Crystal & Symmetry & Functional & Resistivity at 300 K [μΩ cm] \\
\hline
Ni6GaGe & Fm-3m & ML-DFT (r2SCAN) & 27.1 \\
MoPd$_{3}$Pt$_{4}$ & I4/m & ML-DFT (r2SCAN) & 32.6 \\
Sr2PdIn & R3m & ML-DFT (r2SCAN) & 31.4 \\
Ti$_{3}$Ga$_{2}$Mg$_{2}$ & C2/m & ML-DFT-PBEsol & 79 \\
La4ScTl3Ag3 & P1 & ML-DFT (r2SCAN) & 171 \\
FePtP$_{6}$ & C2/m & ML-DFT-PBEsol & 61 \\
Ti$_{3}$PS$_{3}$ & I4$_{1}$32 & ML-DFT (r2SCAN) & 84 \\
SrGeSn$_{3}$ & I4mm & ML-DFT (r2SCAN) & 30.1 \\